Estimated by a model fitted to DFT

We ran ML-predicted r²SCAN+rVV10 on a film of hexagonal NbN (101̄1) on CuPN₂ (100) (remark: this method failed a lab check: work of separation) and found that its separation work is 3.44 J m-2.

When a film of LuIr₂ (100) on KLaO₂ (101̄4) is calculated with ML-predicted r²SCAN+rVV10 (remark: this method failed a lab check: work of separation), the separation work is 1.51 J m-2.